Estimated by a model fitted to DFT

compound & theory & work per unit area to separate the interface into two free surfaces [J/m2] \\
\hline
Fd-3m PrMg2(100) on Pm-3m YAg(110) & surrogate r²SCAN+rVV10 & 1.89 \\